# Predictions of a model fitted to DFT (not first-principles results)

Li3O23Sc3Ti7W (space group Amm2, No. 38) was studied in ML-HSE06, where its ε_inf equals 4.35.
Ba3Ti2O7 (space group P-6) was studied in ML-r2SCAN, where its ε_∞ (r2SCAN) equals 4.78.
Within ML-r2SCAN, CuO9Se3 (space group P-1, No. 2) is found to have an ε_inf of 3.47.
BaLiO4P (space group P63, No. 173) was studied in ML-r2SCAN, where its ε_∞ (r2SCAN) equals 2.73.
Na2CdTiSe2S2 (space group Fmm2) was studied in ML-r2SCANh, where its ε_inf equals 4.83.
Within ML-HSE06, BaLa4Ta2O12 (space group P21/m) is found to have an ε_inf of 4.08.
Within ML-r2SCAN, Ac6Na4S22Se4Si6W (space group Pnma, No. 62) is found to have an ε_∞ (r2SCAN) of 5.33.
Within ML-r2SCAN and PBEsol+U, AsO6SrV (space group P-31c, No. 163) is found to have an ε_inf of 5.03.
Al2O4Zn (space group P21/c, No. 14) was studied in ML-r2SCAN, where its ε_inf equals 2.85.
CsPrS4Si (space group P212121, No. 19) was studied in ML-HSE06, where its ε_inf equals 4.22.
Be4S5 (space group C2/c, No. 15) was studied in ML-r2SCAN and r2SCAN+rVV10, where its ε_inf equals 5.28.
Within ML-r2SCAN, AgSeTeY (space group Cm, No. 8) is found to have an ε_∞ (r2SCAN) of 8.7.